Estimates for ideal, clean interfaces

formula  method  remark  ideal work of separation [J/m²]
trigonal Ta2C(0001) on top of trigonal Co2AlSi2(11-20)  estimated r2SCAN+rVV10  -  4.63
rhombohedral B13C2(0001) on top of trigonal SiO2(10-10)  estimated r2SCAN+rVV10  this method failed a lab check: work of separation  3.92